Estimates, from a fitted model

For each compound: ML-estimated Young's modulus [GPa]; ML-estimated energy of formation [eV/at.]; ML-estimated incompressibility [GPa]; ML-estimated room-temperature thermal conductivity [W/(m K)]
HfP₂O₇: 140 -2.98 100 6.8
niobium vanadium carbide Nb₀.₈V₀.₂C₀.₉₆₉: 480 -0.67 300 33.0
Ni2.736Cu0.304Sn0.88Ag0.08: 170 -0.20 160 38.8
scandium niobium calcium nitride Sc₃Nb₂Ca₃N₂ (Fm-3m): 120 -0.73 80 10.1
Ba₀.₄₂Co₄Sb₁₀.₅₅Ge₁.₄₅: 140 -0.20 90 3.22
lanthanum copper germanide LaCu₀.₇₇Ge₃.₂₃: 110 -0.53 80 22.5
Lu₂Ru intermetallic: 90 -0.45 90 32.2